Machine-learning estimates, not calculations

Q: What does ML-estimated r²SCAN+rVV10 give for Fm-3m TiN(100) on Pnnm RuAs2(101) (remark: this method failed a lab check: work of separation)?
A: The separation work is 1.74 J/m2.

Q: What does ML-estimated r²SCAN+rVV10 give for cubic PtAl(100) covered by cubic Laves phase MgCu2(100)?
A: The separation work is 3.13 J/m2.

Task: estimate the ML-estimated r²SCAN+rVV10 result for monoclinic Sr2B2O5(001) covered by CsCl-type HoMg(110) (remark: this method failed a lab check: work of separation).
Answer: separation work 1.36 J/m2

Q: What does ML-estimated r²SCAN+rVV10 give for Pm-3m LaMg(110) on P213 CoSi(100)?
A: The separation work is 2.81 J/m2.

Task: estimate the ML-estimated r²SCAN+rVV10 result for hexagonal Ti(10-10) covered by β-Co(111).
Answer: separation work 4.91 J/m2

Q: What does ML-estimated r²SCAN+rVV10 give for cubic Nb3Ge(111) covered by rhombohedral PdCoO2(0001)?
A: The separation work is 5.1 J/m2.

Task: estimate the ML-estimated r²SCAN+rVV10 result for CsCl-type YAg(100) covered by hexagonal BaAg5(10-10).
Answer: separation work 2.57 J/m2

Q: What does ML-estimated r²SCAN+rVV10 give for cubic Laves phase YNi2(110) covered by B2 TmTl(110)?
A: The separation work is 2.95 J/m2.

Task: estimate the ML-estimated r²SCAN+rVV10 result for P42/mnm V8N(110) on I-42m Cu2ZnSiTe4(001) (remark: this method failed a lab check: work of separation).
Answer: separation work 2.54 J/m2

Q: What does ML-estimated r²SCAN+rVV10 give for R-3m SmSI(0001) on Fddd Sc2Se3(001)?
A: The separation work is 0.26 J/m2.

Q: What does ML-estimated r²SCAN+rVV10 give for cubic LiZn(100) covered by hexagonal Hf2S(0001)?
A: The separation work is 2.53 J/m2.

Task: estimate the ML-estimated r²SCAN+rVV10 result for cubic RuTe2(100) covered by tetragonal TiAl(110) (remark: this method failed a lab check: work of separation).
Answer: separation work 1.97 J/m2

Q: What does ML-estimated r²SCAN+rVV10 give for monoclinic ScTaO4(010) covered by β-Ta2N(10-10) (remark: this method failed a lab check: work of separation)?
A: The separation work is 2.41 J/m2.

Task: estimate the ML-estimated r²SCAN+rVV10 result for monoclinic AlNbO4(001) covered by hexagonal ZnS(10-10) [4H polytype].
Answer: separation work 0.52 J/m2

Q: What does ML-estimated r²SCAN+rVV10 give for Pm-3m HoRh(100) on Fm-3m Al(100)?
A: The separation work is 4.1 J/m2.

Task: estimate the ML-estimated r²SCAN+rVV10 result for A15 W(100) covered by hexagonal WC(11-20).
Answer: separation work 5.99 J/m2